Surrogate-model predictions for real and hypothetical materials (not simulated directly).

* Sc3FeF (scandium iron fluoride) in Amm2: ML-r2SCAN (remark: without LO-TO splitting) top zone-centre optical mode 336 cm⁻¹
* two-layer Ta2AgF12: ML-r2SCAN+rVV10 (remark: this method failed a lab check) work of adhesion 0.26 J m⁻²